Approximate values: calculated results with some random noise added.

Within approximate r2SCAN (VASP, relaxed, k points: 4), the segregation energy E$_{seg}$ from the bulk for the B-doped a-Ti$_{0.50}$Si$_{0.50}$/Si contact (sample 9, dopant on Si site 1 in plane 4, with 4 Si neighbors) comes to -0.88 eV.
Modelling the aluminum impurity occupying silicon site 3 in plane 5, surrounded by 4 Si, at an amorphous Ti$_{0.50}$Si$_{0.50}$ contact on silicon (wide sample 3) with approximate HSE06 + spin-orbit coupling, one finds that the segregation energy E$_{seg}$ from the bulk is about -0.9 eV.
The approximate r2SCAN (Ansatz, on VASP's structure, k points: 4) segregation energy E$_{seg}$ from the bulk for the As-doped a-Ti$_{0.33}$Si$_{0.67}$/Si contact (sample 3, dopant on Si site 1 in plane 4, with 4 Si neighbors) is -0.45 eV.
The table lists the approximate HSE06 + spin-orbit coupling segregation energy E$_{seg}$ from the bulk for B_Ge at the a-Ti$_{0.50}$(Si,Ge)0.50/Si$_{0.5}$Ge$_{0.5}$ interface (wide sample 6, plane 1, site 6, neighbors: 1 Ti, 1 Ge, 2 Si) as about -0.06 eV.
Note on sulfur incorporated in the film on the silicon site surrounded by 5 titanium and 3 silicon atoms (site 2) in sample 1 of silicon contacted with amorphous Ti$_{0.50}$Si$_{0.50}$: segregation energy E$_{seg}$ from the bulk with approximate r2SCAN (Ansatz, on VASP's structure, k points: 4) is -1.80 eV.
The predicted segregation energy E$_{seg}$ from the bulk for Sb_Si at the a-Ti$_{0.50}$Si$_{0.50}$/Si contact (sample 23, plane 2, site 3, neighbours: 2 Ti, 3 Si), using approximate HSE06 + spin-orbit coupling, is -0.73 eV.
Entry for In for Si in plane 2 (site 1, with 4 Si as neighbours) at a contact of amorphous Ti0.50Si0.50 on Si, sample 12: approximate r2SCAN (VASP, relaxed) segregation energy E$_{seg}$ from the bulk = -0.5 eV.
Result for interstitial S in the amorphous film of an a-Ti$_{0.50}$Si$_{0.50}$/Si contact (site 1, 2 Ti and 3 Si neighbors, sample 11), approximate r2SCAN (VASP, relaxed) level, segregation energy E$_{seg}$ from the bulk: about -2.32 eV.
The segregation energy E$_{seg}$ from the bulk obtained with approximate r2SCAN (VASP, relaxed) for S substituting for Ge in the amorphous layer at the Ti$_{0.50}$(Si,Ge)0.50/Si$_{0.5}$Ge$_{0.5}$ interface (site 1, coordinated by 3 Ti, 1 Ge and 3 Si, sample 21) is about -2.46 eV.
With exchange and correlation described by approximate r2SCAN (VASP, relaxed), the segregation energy E$_{seg}$ from the bulk for substitutional In on Si site 2 (2 Ge and 2 Si neighbors) in layer 2 of the a-Ni$_{0.50}$(Si,Ge)0.50/Si$_{0.5}$Ge$_{0.5}$ interface (sample 1) is about -0.40 eV.
The short answer is that the approximate HSE06 + spin-orbit coupling segregation energy E$_{seg}$ from the bulk for B_Ge at the a-Ti$_{0.50}$Ge$_{0.50}$/Ge contact (sample 1, plane 1, site 1, neighbours: 1 Ti, 4 Ge) is about -0.06 eV.
Evaluating the segregation energy E$_{seg}$ from the bulk for S_Si at the a-Ti$_{0.50}$Si$_{0.50}$/Si contact (sample 6, plane 2, site 4, neighbours: 2 Ti, 4 Si) with approximate r2SCAN (VASP, relaxed) gives -0.9 eV.
Estimated segregation energy E$_{seg}$ from the bulk for interstitial P in the amorphous film of an a-Ti$_{0.50}$(Si,Ge)0.50/Si$_{0.5}$Ge$_{0.5}$ contact (site 2, 2 Ti, 3 Ge and 1 Si neighbors, sample 17) (approximate r2SCAN (VASP, relaxed)): about -1.4 eV.
Going by approximate r2SCAN (VASP, relaxed), the segregation energy E$_{seg}$ from the bulk for a-Ti$_{0.33}$(Si,Ge)0.67/Si$_{0.5}$Ge$_{0.5}$ contact sample #2 with Si-site In (plane 1, site #2, neighbors 1 × Ti, 2 × Ge, 2 × Si) should be about -0.32 eV.
Estimated segregation energy E$_{seg}$ from the bulk for B for Si in plane 2 (site 5, with 4 Si as neighbours) at a contact of amorphous Ti0.50Si0.50 on Si, wide sample 6 (approximate r2SCAN (VASP, relaxed, k points: 3)): -0.55 eV.
Within the approximate r2SCAN (VASP, relaxed, k points: 4) approximation, the segregation energy E$_{seg}$ from the bulk for C for Si in plane 4 (site 1, with 2 Ge and 2 Si as neighbours) at a contact of amorphous Ti0.62(Si,Ge)0.38 on Si0.5Ge0.5, sample 1 takes the value about -0.14 eV.
Method: approximate r2SCAN (VASP, relaxed); property: segregation energy E$_{seg}$ from the bulk; structure: Se for Si in plane 5 (site 2, with 3 Ge and 1 Si as neighbours) at a contact of amorphous Ti0.33(Si,Ge)0.67 on Si0.5Ge0.5, sample 4; value: -0.53 eV.
